crystal & symmetry & system & method & remark & result \\
\hline
crystalline Tc₃Os–amorphous ZrO₂ interface & - & - & ML-DFT (r2SCAN) & a learned potential made the glass & rigid work of separation 2.28 J m⁻² \\
Tb₅O₇F & Pcca & - & ML-r2SCAN+rVV10 & - & hole mass 3.6 m₀ \\
KNbO₃/Bi₀.₅La₀.₅LuO₃ heterostructure, pseudomorphic on Ba₀.₅Pb₀.₅TiO₃(001) & - & - & an ML model of a dielectric-dependent hybrid + SOC & this method failed a lab check & valence band step from La₀.₅Bi₀.₅LuO₃ to KNbO₃ -1.08 eV \\
La(001) on IrSi(011) (MnP structure) & - & - & ML-r2SCAN+rVV10 & this method failed a lab check & interfacial work of separation 3.36 J m⁻² \\
non-crystalline Nb₀.₄₁In₀.₁₈Te₀.₄₁ & - & - & ML-r2SCAN with HSE06's shift & a learned potential made the glass; this method failed a lab check & predicted E_Tauc 1.49 eV \\
Sr₂ZnMoN₄ & Pmmn & - & ML-DFT (r2SCAN) & - & average electron effective mass 0.85 m₀ \\
BSCl & Pca2₁ & (100) slab & ML-r2SCAN+rVV10 & - & specific surface energy 0.14 J m⁻² \\
HoBe₂SiGeP₉ & P1 & - & ML-HSEsol & - & low-frequency dielectric constant 13.9 \\
Ti₃MoSn₂ & Cmmm & - & ML-DFT (r2SCAN) & - & E_form -0.30 eV/atom \\
Sr₀.₅Ba₀.₅HfO₃/SrHfO₃ heterostructure, pseudomorphic on SrZrO₃(001) & - & - & an ML model of a dielectric-dependent hybrid + SOC & this method failed a lab check & valence band step from SrHfO₃ to Ba₀.₅Sr₀.₅HfO₃ 0.05 eV \\
AgBeGaSe3 & Cm & (010) surface & ML-DFT (r2SCAN) & - & ionisation energy 5.77 eV \\
Tl₅Fe₆Ni₄Se₁₀ & P3̄m1 & - & ML-DFT (r2SCAN) & - & bulk elastic modulus 41.6 GPa \\